Values estimated by a neural network for materials that may not exist (not first-principles results)

(100) In2ZnPdBa surface (P4/nmm) by ML-r2SCAN → γ_surf 0.74 J m-2
Ti4CuN3 (P-4m2), N hopping between interstitial positions, path: the easiest by ML-r2SCAN on a learned potential's paths → migration energy barrier 1.69 eV
vanadium(V) sulfide (V2S5) (Pmmn), (001)-oriented surface, from the bulk band edges by ML-HSE06 → IP 6.08 eV
Sn2AlCuO6 (P1) by ML-HSE06 + spin-orbit coupling → CBM effective mass 0.34 m₀
Al0.8125In0.1875P/Ga0.1875Al0.8125P interface on GaSb(001) by ML-HSE06 + spin-orbit coupling (remark: this method failed a lab check) → valence band offset of the first layer with respect to the second layer -0.08 eV
(110) LaPo13 surface (Fm-3c) by ML-r2SCAN → E_vac − EF 4.50 eV
Al2Ca (C2/c) by ML-r2SCAN → shear modulus μ 43.1 GPa
glassy MgSiTiON (18.7 at.% Mg, 17.9 at.% Si, 5 at.% Ti, 46.1 at.% O and 12.3 at.% N) by an ML model of a learned potential → mass per unit volume 2.88 g/cm^3
aluminium (Al), dilute Cu impurity by ML-r2SCAN → impurity solution energy relative to its pure element -0.09 eV
Zn5TaCa (P4/mmm) by ML-r2SCAN → plasma energy ħω_p 4.23 eV
InI (010) on a Si (100) substrate by ML-r2SCAN+rVV10 with HSE06 band edges → valence band offset of the film with respect to the substrate -0.05 eV
Zn0.6875Cd0.3125Se/CdS on Zn0.75Cd0.25Se(001) by ML-HSE06 + spin-orbit coupling (remark: this method failed a lab check) → valence band offset of the first layer with respect to the second layer 0.59 eV
SnO2 (101)/Ga (010) interface by ML-r2SCAN+rVV10 (remark: this method failed a lab check) → separation work 1.89 J m-2
Ca3Na4H10 (Cmce), Co incorporated on the Ca sublattice (Co_Ca) by ML-DD-RSH-CAM (remark: further charges may be stable) → ε(0/−) − Ev 4.01 eV
TaGe2 on BeTe(001) by ML-r2SCAN with HSE06 band edges (remark: this method failed a lab check) → Schottky barrier height for electrons 1.83 eV
Zr2Ni3Ge4 (Cmce) by ML-PBEsol → shear modulus μ 76 GPa
Cmcm ScSi(010) on Imma NiFe2O4(100) [spinel (110)] by ML-r2SCAN+rVV10 with HSE06 band edges (remark: this method failed a lab check) → Schottky barrier height for electrons 1.08 eV
HgSnF6 (R-3) by ML-r2SCAN → high-frequency dielectric constant ε∞ (r2SCAN) 2.49
Zr2Cu2Ge2AsP (P4mm) by ML-r2SCAN → plasma energy ħω_p 3.14 eV
AlFeMnMo (F-43m) by ML-r2SCAN → shear modulus μ 103 GPa
4H-SiC/a-HfZrO4 interface by ML-r2SCAN with hybrid band edges (remark: a learned potential made the glass; this method failed a lab check) → conduction band offset of the insulator with respect to the semiconductor 0.56 eV
H6Sn2O (P2_12_12_1) by ML-r2SCAN+rVV10 → hole effective mass 1.45 m₀
I4/mcm V5Si3(100) on Fm-3m NaF(100), fit 2 by ML-r2SCAN+rVV10 with HSE06 band edges (remark: this method failed a lab check) → Schottky barrier height for electrons 1.72 eV
sodium lutetium tetrafluoride (NaLuF4) (C2/m) by ML-r2SCAN → CBM effective mass 0.58 m₀